Estimates only: a machine-learned model predicted what each named method would give, and no value below is a calculation or measurement. Some random noise has been added.

The short answer is that the surrogate HSE06 binding energy of the complex (neutral pair from neutral constituents, positive if bound) for Ni on Si's site next to interstitial Zr in diamond cubic Si (Fd-3m) is 2.4 eV.
When Ni(001) on SiC(110) (zinc blende structure) with 0.56 ML of silicon where the two meet (remark: this method failed its lab check) is treated with surrogate r2SCAN+rVV10, the separation energy per unit area (after relaxation, impurity kept on the side that minimizes the energy) is 3.2 J m-2.
Our surrogate r²SCAN estimate of the dopant segregation energy (positive if the dopant prefers the semiconductor interior to every interface site) for one scandium atom in an interstitial position at the plane of contact between Cr (bcc) and Ge(001) (remark: an idealized interface) is -3.2 eV.
We report the surrogate HSE06 binding energy (energy cost of separating the pair) for neutral pair from neutral constituents for the (F_O + Ag_Zr) complex in zirconium(IV) silicate (ZrSiO₄) (I4₁/amd) as 5.8 eV.
Turning to the gold interstitial at the interface between EuSi$_{2}$ and SiGe(001) (remark: an idealized interface), the surrogate r²SCAN segregation energy (final minus initial energy as the dopant leaves the semiconductor interior for the best interface site) amounts to -3.4 eV.
For Br on O's site next to Zn on Zr's site in ZrSiO4 (I41/amd), the surrogate HSE06 complex binding energy for neutral pair from neutral constituents (energy cost of separating the pair) is about 6.54 eV.
In surrogate HSE06, the E_bind (energy released on pairing) for neutral pair from neutral constituents associated with a defect pair of a F atom occupying an O lattice site and an As atom occupying an O lattice site in θ-Al2O3 (C2/m) is 3.12 eV.
